{"compound": "FeY3Se6", "space_group": "#11", "system": "vacancy-mediated Fe self-diffusion, ion charge: 3, path: the easiest", "method": "ML-HSE06 on a learned potential's paths", "migration energy barrier [eV]": 0.98}
{"compound": "C14H10N2O", "space_group": "P-1", "system": "H migration by the interstitial mechanism, charge: 3, path: the easiest", "method": "ML-r2SCAN on a learned potential's paths", "migration energy barrier [eV]": 0.58}